# Estimates from a network trained on simulations for real and hypothetical materials

| compound | theory | unrelaxed work of adhesion [J/m2] |
|---|---|---|
| phosphorene monolayer/Co(0001) | ML-r2SCAN+rVV10 | 3.27 |
| monolayer HfSe2 on NbN(100) | ML-r2SCAN+rVV10 | 1.27 |
| Bi2Se3 monolayer/VS2 | ML-r2SCAN+rVV10 | 0.27 |
| monolayer phosphorene on Al(110) | ML-r2SCAN+rVV10 | 0.93 |
| arsenene monolayer/Pb(111) | ML-r2SCAN+rVV10 | 0.41 |
| WSi2N4 monolayer/Pb(110) | ML-r2SCAN+rVV10 | 0.29 |
| HfS2 monolayer/Sb(01-12) | ML-r2SCAN+rVV10 | 0.34 |
| SnO monolayer/HfTe2 | ML-r2SCAN+rVV10 | 0.20 |
| α-In2Se3 monolayer (octahedral In down)/TaS2 | ML-r2SCAN+rVV10 | 0.26 |
| monolayer SnS on In(101) | ML-r2SCAN+rVV10 | 0.50 |
| monolayer α-In2Se3 (octahedral In down) on As(01-12) | ML-r2SCAN+rVV10 | 0.35 |
| PtSe2 monolayer/Sc(10-10) | ML-r2SCAN+rVV10 | 5.25 |
| α-In2Se3 monolayer (tetrahedral In down)/Mo(111) | ML-r2SCAN+rVV10 | 4.82 |
| InSe monolayer/Ni(100) | ML-r2SCAN+rVV10 | 1.88 |
| monolayer GaSe on Re(0001) | ML-r2SCAN+rVV10 | 1.00 |
| monolayer PtS2 on 1T-TaS2 | ML-r2SCAN+rVV10 | 0.28 |